Approximate values from a learned model for materials that may not exist:

ML-r2SCAN+rVV10 with HSE06 band edges run on CuPd(110) bonded to Ti-terminated CaTiO3(010) finished: electron barrier = 0.72 eV
ML-r2SCAN meta-GGA run on Zn3La on an a-Al2O3 substrate (remark: a learned potential made the glass; this method failed a lab check) finished: effective work function = 3.43 eV
ML-HSE06 hybrid DFT run on Cs2NiH4 in I4/mmm finished: electronic permittivity = 3.06
ML-r2SCAN+rVV10 run on Ru5Si3(100) on top of SrGa2Te4(110), fit 2 (remark: this method failed a lab check) finished: work of separation = 2.07 J/m²
ML-DD-RSH-CAM run on AgCuHgSiSe4 in I-4, #82, point defect Cl_Se (remark: further charges may be stable) finished: transition level above valence band (+1/0) = 1.07 eV
ML-r2SCAN+U run on NASICON-type V2(SO4)3, 300 K finished: isotopically pure lattice thermal conductivity = 1.95 W/(m K)
ML-r2SCAN+rVV10 run on Ac3Ag3Bi4 in I-43d, #220 finished: mean lattice thermal conductivity with one isotope of each element at 300 K by the Boltzmann equation in r2SCAN = 1.46 W/(m K)
ML-r2SCAN meta-GGA run on Ta3Ga3Fe6Co8 in C2/c finished: estimated band gap = 0.00 eV
ML-r2SCAN+U and HSE06 run on TlNiF3 in P63/mmc, #194 finished: static permittivity = 15.0
ML-r2SCAN meta-GGA run on LiZr4In4 in Pbam, #55 finished: plasma frequency = 2.68 eV
ML-r2SCAN+rVV10 run on C10H10N2O3 in P-1 finished: estimated band gap = 2.39 eV
ML-r2SCAN meta-GGA run on P15.7Si11La4.7O68.5 glass (remark: a learned potential made the glass) finished: static dielectric constant = 6.23
ML-r2SCAN with hybrid band edges run on a-Al0.9Er0.1O1.5/single-layer MoS2 interface (remark: a learned potential made the glass; this method failed a lab check; 4f levels left out) finished: electron barrier = 2.39 eV
ML-r2SCANh run on KV2O5 in C2/m finished: static permittivity = 11.9
ML-r2SCANh run on HfW2O8 in C2/m (remark: without LO-TO splitting) finished: top optical phonon = 1042 cm-1
ML-r2SCAN meta-GGA run on crystalline MoBeN2 on an a-Al2O3 substrate (remark: a learned potential made the glass) finished: unrelaxed work of separation = 1.95 J/m²
ML-r2SCAN+rVV10 with HSE06 band edges run on BaF2(111)/SiC2N4(110) heterojunction finished: valence offset (film less substrate) = -2.06 eV
ML-r2SCAN+U run on GePoO4 in I41/amd, (101) surface finished: surface energy = 0.67 J/m2
ML-r2SCAN meta-GGA run on Ca2ZnPN in P21/m, #11, (10-1) slab, from the bulk band edges finished: ionization energy = 3.49 eV
ML-r2SCAN meta-GGA run on MgIr2O4 in Fd-3m, #227, (100) slab finished: ionization energy = 4.23 eV
an ML model of the study of a defect (r2SCAN+rVV10, against HSE06's band edges, with one trapped carrier's self-interaction removed) run on Sn2Nb2O7 in C2/c, #15, point defect N_O (remark: further charges may be stable) finished: defect's formation energy in mid-gap, under the growth that favours it = 1.88 eV
ML-HSE06 + SOC run on interface of Ga0.5In0.5As with GaP0.125As0.875 grown on InP(001) (remark: this method failed a lab check) finished: electron barrier from the first layer into the second = 0.26 eV
ML-r2SCAN meta-GGA run on HfIn on an a-ZrO2 substrate, interfacial oxygen 7 nm⁻² (remark: a learned potential made the glass) finished: unrelaxed work of separation = 3.64 J/m²
ML-r2SCAN meta-GGA run on Cs2CaH2Cl2 in I4/mmm, #139 finished: electronic permittivity = 2.73